Estimates from a network trained on simulations for possibly hypothetical materials (not simulated directly):

GaAsSb (Sb fraction 0.4375)/InAlP (In fraction 0.625) heterostructure grown on AlAs0.375Sb0.625(001); ML-HSE06 with spin–orbit coupling (remark: this method failed a lab check); VBO (GaAs0.5625Sb0.4375 relative to In0.625Al0.375P): 0.81 eV